Machine-learning estimates, not calculations

Formula	Method	Work of separation W_sep [J/m²]
Pm-3m TlCl(100) on I-4 Cu2ZnGeTe4(001)	ML-r2SCAN+rVV10	0.3
ZrS3(001) on SnF3(100)	ML-r2SCAN+rVV10	0.2